A fitted model's guesses for materials that may not exist:

ML-r2SCAN+rVV10 run on Cs2Ge2Te5 (C2/c) finished: elastic stiffness C44 = 5 GPa
ML-r2SCAN run on ordered LiGdSe1.5S0.5 (P-1) finished: hole effective mass along the c axis = 0.8 m₀
ML-r2SCAN run on Sr2Ag4Sn3Sb (P-4m2) finished: electronic density of states at the Fermi level N(E_F) = 0.40 per eV per atom
ML-r2SCAN run on SrNiGa2Si (Imm2) finished: intensity reflection coefficient at 650 nm = 47 %